Machine-learning estimates, not calculations

Task: estimate the ML-predicted r²SCAN+rVV10 result for Fm-3m Cs2SnCl6(111) on P-3m1 SnS2(0001).
Answer: W_sep 0.2 J/m²

Task: estimate the ML-predicted r²SCAN+rVV10 result for the Sc₂O₃(110)–K(110) interface (remark: this method failed a lab check: a work of adhesion's change between two substrates).
Answer: W_sep 0.6 J/m²

Q: What does ML-predicted r²SCAN+rVV10 give for the TaN(101̄0) [P6̄2m]/TaAs(101) [I4₁md] interface?
A: The W_sep is 3.2 J/m².

Q: What does ML-predicted r²SCAN+rVV10 give for the Co₂FeGa(100) [Fm3̄m]/Pd(111) [Fm3̄m] interface?
A: The W_sep is 4.6 J/m².

Task: estimate the ML-predicted r²SCAN+rVV10 result for the Ti-terminated Ti₂AlC(0001)–Ru(0001) interface (remark: this method has passed no lab check, and failed one on pairs that react).
Answer: W_sep 5.6 J/m²

Q: What does ML-predicted r²SCAN+rVV10 give for the SrAg₅(112̄1) [P6/mmm]/LaRhO₃(110) [Pnma] interface (remark: this method failed a lab check: work of separation)?
A: The W_sep is 2 J/m².

Task: estimate the ML-predicted r²SCAN+rVV10 result for the BiTi₈O₇(010) [Cmmm]/CuSe₂(001) [Pnnm] interface.
Answer: W_sep 1.5 J/m²

Task: estimate the ML-predicted r²SCAN+rVV10 result for I4/mcm CsN3(112) on P42/mnm FeGa3(101).
Answer: W_sep 0.7 J/m²

Q: What does ML-predicted r²SCAN+rVV10 give for the AlB₂(0001) [P6/mmm]/Mo₂N(001) [I4₁/amd] interface?
A: The W_sep is 3.4 J/m².

Q: What does ML-predicted r²SCAN+rVV10 give for Pm-3m ZrRu(111) on Pnma CoB(001)?
A: The W_sep is 4.5 J/m².

Q: What does ML-predicted r²SCAN+rVV10 give for the PdCu₃(110) [Pm3̄m]/SrZrO₃(110) [Pm3̄m] interface (remark: this method failed a lab check: work of separation)?
A: The W_sep is 1.3 J/m².

Q: What does ML-predicted r²SCAN+rVV10 give for the HfMo₂(110) [Fd3̄m]/W₂B(101) [I4/mcm] interface?
A: The W_sep is 6.4 J/m².